{"formula": "K4AlSbCl12", "sg": "P4/mmm", "xc": "ML-HSE06", "estimated band gap [eV]": 2.04}
{"formula": "Tl2H2Te", "sg": "C2/c", "xc": "ML-HSE06", "estimated band gap [eV]": 1.19}
{"formula": "ZnTaMo3O8", "sg": "R32", "xc": "ML-HSE06", "estimated band gap [eV]": 2.53}
{"formula": "Ba4Sc3Al3In2Ge8", "sg": "Imm2", "xc": "ML-HSE06", "estimated band gap [eV]": 0.00}